Machine-learning estimates, not calculations

monoclinic HfO<sub>2</sub> (#14), cobalt-chromium pair (Co<sub>i</sub>–Cr<sub>i</sub>); ML-HSE; binding energy (positive if they attract) (Co_i(0) + Cr_i(0) → Co_i–Cr_i(0)) 0.54 eV
GaP, manganese interstitial migration, q=+3; ML-r²SCAN; migration barrier 1.15 eV
α-Al<sub>2</sub>O<sub>3</sub>, gallium-antimony pair (GaO–SbAl); surrogate HSE (remark: shallow levels aren't counted); transition level above valence band (-3/-4) 7.75 eV
HfZrO4 (Pc), Cr migration by the interstitial mechanism, ordered ferroelectric, charge +1; ML-r²SCAN; migration barrier 2.26 eV
wurtzite AlN (P63mc), Li on Al's site next to Nb on Al's site; surrogate HSE (remark: shallow levels aren't counted); transition level above valence band (-1/-2) 4.95 eV
cubic diamond (C), cobalt-potassium pair (Co<sub>i</sub>–K<sub>i</sub>); ML-HSE; binding energy (positive if they attract) (Co_i(-1) + K_i(+1) + e⁻ → Co_i–K_i(-1)) 2.04 eV
monoclinic ZrO2 (P21/c), Ba on Zr's site next to N on O's site; surrogate HSE; binding energy (positive if they attract) (Ba_Zr(0) + N_O(+3) → Ba_Zr–N_O(+3)) 2.92 eV
fluorite-type NiSi<sub>2</sub>, silicon-vacancy-assisted migration of silicon-site lanthanum; ML-predicted r²SCAN; migration barrier 2.2 eV
wurtzite GaN (P63mc), C on N's site next to Y on Ga's site; ML-predicted HSE (remark: shallow levels aren't counted); transition level above valence band (+5/+3) 0.03 eV
bulk 2H-WSe<sub>2</sub>, iron interstitial migration, q=0; estimated r²SCAN; migration barrier 1.05 eV
cubic BN (#216), silicon-tin pair (SiB–SnB); estimated HSE; binding energy (positive if they attract) (Fermi level at the valence band's top) -0.95 eV
CaF2 (Fm-3m), Cu migration by the vacancy mechanism, fluorite-type, on Ca's site, paired with a vacancy of Ca, charge -3; ML-r²SCAN; migration barrier 1.7 eV
sphalerite (ZnS), hafnium-titanium pair (HfZn–TiZn); surrogate HSE (remark: shallow levels aren't counted); transition level above valence band (+4/+3) 0.45 eV
α-quartz SiO2 (P3221), Sc on Si's site next to interstitial Cr; surrogate HSE; binding energy (positive if they attract) (Fermi level at the conduction band's bottom) 0.11 eV
rhombohedral AlLaO<sub>3</sub>, silicon interstitial migration, q=0; ML-HSE; migration barrier 1.35 eV
rutile TiO<sub>2</sub>, selenium interstitial migration, q=0; ML-estimated HSE; migration barrier 1.04 eV
hexagonal La2O3 (P-3m1), C on O's site next to Ta on La's site; surrogate HSE (remark: shallow levels aren't counted); transition level above valence band (+6/+4) 2.52 eV
ZnO, lithium-cobalt pair (Li<sub>Zn</sub>–Co<sub>i</sub>); estimated HSE (remark: shallow levels aren't counted); transition level above valence band (+1/0) 1.97 eV
InP, fluorine-gallium pair (FP–GaP); ML-predicted HSE; binding energy (positive if they attract) (between neutral defects) 1.59 eV
4H-SiC, boron-beryllium pair (BC–BeC); ML-predicted HSE; binding energy (positive if they attract) (B_C(0) + Be_C(+1) → B_C–Be_C(+1)) 1.27 eV
monoclinic Ga<sub>2</sub>O<sub>3</sub>, lithium-nickel pair (Li<sub>i</sub>–Ni<sub>i</sub>); estimated HSE (remark: shallow levels aren't counted); transition level above valence band (+2/+1) 2.85 eV
β-Si3N4 (P63/m), La on Si's site next to Ti on Si's site; ML-predicted HSE; binding energy (positive if they attract) (between neutral defects) 0.37 eV
Si, niobium-phosphorus pair (NbSi–PSi); ML-predicted HSE; binding energy (positive if they attract) (Fermi level at the conduction band's bottom) 0.59 eV
cubic In<sub>2</sub>O<sub>3</sub>, carbon-yttrium pair (CO–YIn); estimated HSE (remark: shallow levels aren't counted); transition level above valence band (+6/+4) 1.43 eV
wurtzite BeO (P63mc), C on O's site next to S on O's site; ML-predicted HSE (remark: shallow levels aren't counted); transition level below conduction band (0/-1) 4.89 eV
cubic Y<sub>2</sub>O<sub>3</sub> (#206), beryllium-molybdenum pair (BeY–MoY); ML-predicted HSE; binding energy (positive if they attract) (Fermi level at mid-gap) 0.79 eV
zinc-blende ZnSe (F-43m), As on Se's site next to C on Zn's site; ML-predicted HSE; binding energy (positive if they attract) (Fermi level at the valence band's top) 0.95 eV
InGaZnO4 (P2/m), interstitial K next to interstitial O, an ordered alloy; estimated HSE (remark: shallow levels aren't counted); transition level above valence band (+2/+1) 0.27 eV
bulk 2H-WS<sub>2</sub>, tantalum interstitial migration, q=+1; ML-estimated HSE; migration barrier 1.3 eV
GaAs, silicon interstitial migration, q=+1; estimated r²SCAN; migration barrier 0.83 eV
α-quartz GeO<sub>2</sub> (#152), hafnium-lithium pair (Hf<sub>Ge</sub>–Li<sub>i</sub>); estimated HSE; binding energy (positive if they attract) (Hf_Ge(0) + Li_i(+1) → Hf_Ge–Li_i(+1)) 0.16 eV
YF3 (Pnma), W migration by the interstitial mechanism, orthorhombic, charge +6; estimated r²SCAN; migration barrier 2.7 eV